Estimated by a model fitted to DFT

Task: estimate the estimated HSE06 result for substitutional tungsten on the gallium sublattice paired with an extra, interstitial nitrogen atom in wurtzite GaN (remark: shallow levels aren't counted).
Answer: position of the +2/+1 level above the VBM 1.56 eV